# ML estimates

compound, symmetry, method, highest phonon frequency [cm-1]
Bi3TlO4Cl2, #38, ML-r²SCAN+U, 589
HfCrS3, #62, ML-r2SCAN, 370